Cs2HfCl6 in Fm-3m, (210) surface by ML-r2SCAN+rVV10 => surface energy per unit area 0.2 J m-2
ZnIn2SnP4 in I-42m, (110) surface plane by ML-r2SCAN meta-GGA => surface energy per unit area 0.8 J m-2
Mn2HgCd in I4/mmm, (001) surface plane by ML-r2SCAN meta-GGA => surface energy per unit area 1.0 J m-2
double perovskite LiLa2SbO6, (10-2) surface plane by ML-r2SCAN meta-GGA => surface energy per unit area 1.1 J m-2